Approximate values: calculated results with some random noise added.

As for wurtz-stannite Cu2HgSiSe4(010) on top of tetragonal CuGaSe2(101), the conduction offset (film less substrate) with approximate r2SCAN+rVV10 with HSE06 band edges comes out at -0.94 eV.
According to approximate DFT (r2SCAN), the unrelaxed work of separation for a crystalline Mo3HfN4 electrode on amorphous ZrO2, with 4.5 interfacial O atoms per nm² (remark: a learned potential made the glass) equals about 3.62 J/m².
For a system consisting of Ge migration by the vacancy mechanism in BAs (F-43m, zinc-blende, on B's site, paired with a vacancy of B, charge -2), the approximate hybrid DFT (HSE06) top of the highest hop in which the guest moves is 1.98 eV.
Within the approximate hybrid DFT (HSE06) approximation, the migration barrier (within the (0 0 1) plane) for interstitial vanadium diffusion in tetragonal tin monoxide (2+ charge state, unpaired electrons: 3) takes the value 1.7 eV.
